# Predictions of a model fitted to DFT (not first-principles results)

As11Ga15S19Se55 glass; ML-HSE (remark: a learned potential made the glass); estimated energy gap excluding band tails 2.0 eV
orthorhombic Mg2Si7Sn8As2 [#19]; ML-r²SCAN+rVV10; direction-averaged coefficient of linear thermal expansion (CLTE) at 300 K 5 ppm/K
LiMnInF6 [P42nm]; ML-HSE; electronic contribution to the dielectric constant 2.2
SrZrO3/Sr0.5Ca0.5SnO3 on SrTiO3(001); an ML model of a dielectric-dependent hybrid with spin–orbit coupling (remark: this method failed a lab check); hole barrier from the first layer into the second layer 0.3 eV
hexagonal Er3MnZn12Cd3Mo3 [#187]; ML-r²SCAN; compression modulus 100 GPa
trigonal hafnium oxide Hf2O [#162], O vacancy (V(O)) diffusion, path: the easiest; ML-r²SCAN on a learned potential's paths; diffusion barrier 2.4 eV
Zr0.49Y0.35Hf0.16OxNy glass (N/(N+O) = 0.39); ML-r²SCAN with HSE06's shift (remark: a learned potential made the glass; this method failed a lab check); estimated Tauc gap 3.3 eV
junction between LaGaxLu1−xO3 (x = 0.5) and SrZrxHf1−xO3 (x = 0.5), (001) orientation, at the in-plane lattice constant of KTaO3; an ML model of a dielectric-dependent hybrid with spin–orbit coupling (remark: this method failed a lab check); hole barrier from the first layer into the second layer 0.7 eV
orthorhombic palladium antimonide Pd3Sb [#59]; ML-r²SCAN; Drude plasma frequency 5.3 eV
Pt (001) on a SnO2 (101) substrate; ML-r²SCAN+rVV10 (remark: this method failed a lab check); ideal work of separation 2.0 J m⁻²
non-crystalline Co49Cu26Ni10Zr15; ML-r²SCAN (remark: a learned potential made the glass; the modulus is about 15% above a fully relaxed glass's); E 122 GPa
Cd4SbP3 [C2], (101) surface, from the bulk band edges; ML-r²SCAN; E_vac − E_VBM 4.8 eV